Estimates for ideal, clean interfaces

Within estimated r2SCAN+rVV10, Pm-3m LiTl(110) on Fm-3m Al(111) is found to have an interface separation energy of 1.2 J/m2. Within estimated r2SCAN+rVV10, the cubic La₂Hf₂O₇(110)/B3 AlSb(110) interface is found to have an interface separation energy of 0.7 J/m2. Within estimated r2SCAN+rVV10, the cubic Mo₃Ge(111)/fcc Cu(111) interface is found to have an interface separation energy of 3.5 J/m2. the trigonal CaI₂(0001)/cubic CuBr(110) interface was studied in estimated r2SCAN+rVV10, where its interface separation energy equals 0.2 J/m2. Within estimated r2SCAN+rVV10, the face-centered cubic Pd(111)/tetragonal Ni₂B(101) interface is found to have an interface separation energy of 4.2 J/m2. the full-Heusler Co₂FeAl(100)/tetragonal K₂PdCl₄(111) interface was studied in estimated r2SCAN+rVV10 (remark: this method failed a lab check: work of separation), where its interface separation energy equals 1.4 J/m2. the WC-type ZrTe(101̄0)/γ-Ni(100) interface was studied in estimated r2SCAN+rVV10, where its interface separation energy equals 2 J/m2. Within estimated r2SCAN+rVV10, Fm-3m Cu(111) on Im-3m Cr(100) is found to have an interface separation energy of 3 J/m2. Within estimated r2SCAN+rVV10, Fm-3m Pd(110) on I4/mmm NbPd3(112) is found to have an interface separation energy of 3.9 J/m2. P-6m2 LiPd(0001) on F-43m ZnSe(110) was studied in estimated r2SCAN+rVV10 (remark: this method failed a lab check: work of separation), where its interface separation energy equals 1.2 J/m2. Within estimated r2SCAN+rVV10, the cubic TiIr₃(110)/cubic Li₂AgSb(100) interface (remark: this method failed a lab check: work of separation) is found to have an interface separation energy of 2.7 J/m2. Within estimated r2SCAN+rVV10, the orthorhombic Cu₃Ge(100)/rhombohedral TlBiTe₂(0001) interface (remark: this method failed a lab check: work of separation) is found to have an interface separation energy of 0.7 J/m2. the orthorhombic BaPd(010)/hexagonal Ta₂GaC(0001) interface was studied in estimated r2SCAN+rVV10, where its interface separation energy equals 1.4 J/m2. the cubic Sc₃InN(110)/rhombohedral NaScO₂(101̄4) interface was studied in estimated r2SCAN+rVV10 (remark: this method failed a lab check: work of separation), where its interface separation energy equals 1.1 J/m2. the cubic ZnGa₂O₄(110)/rhombohedral NaHoS₂(101̄4) interface was studied in estimated r2SCAN+rVV10, where its interface separation energy equals 1 J/m2. the hexagonal NbSe₂(0001)/orthorhombic Ir₃Si₄(100) interface was studied in estimated r2SCAN+rVV10, where its interface separation energy equals 1.2 J/m2.